ML estimates for possibly hypothetical materials (not first-principles results).

Calculations on Ra3(AsO4)2 (P1, #1) with ML-r2SCAN yield a predicted energy gap of 4.54 eV.
Calculations on BaIn2Ge2As2 (R-3m, #166) with ML-r2SCAN yield a predicted energy gap of 0.00 eV.